Properties predicted by machine learning for known or invented materials (not calculations)

Ni7FeO8 (Fm-3m, No. 225) was studied in ML-r²SCAN+U, where its estimated band gap equals 2.0 eV.